Surrogate-model predictions

{"compound": "BaAg₅(0001) [P6/mmm]/Al(110) [Fm3̄m] interface", "method": "ML-estimated r²SCAN+rVV10", "work of separation per unit area [J/m^2]": 1.8}